Machine-learning estimates for possibly hypothetical materials (not simulated directly):

Calculations on Rb$_2$Be$_2$Si$_2$O$_7$ (Pnn2) with ML-r2SCAN+rVV10 yield a predicted bandgap of 5.3 eV.